Properties predicted by machine learning for materials that may not exist (not first-principles results).

TiCu4P2 (P42/mnm), (201) surface | ML-r²SCAN | γ_surf: 1.20 J/m^2
zinc aluminate (ZnAl2O4) (P-42m, tetragonal), (110) surface plane | ML-r2SCAN+rVV10 | γ_surf: 1.84 J/m^2
(111) Bi1 Ga2 In2 Pt1 surface (P-4m2, tetragonal) | ML-r²SCAN | γ_surf: 0.54 J/m^2
(001) Ge1 O5 Pb1 Sr2 surface (P2_1, monoclinic) | ML-r²SCAN | γ_surf: 0.63 J/m^2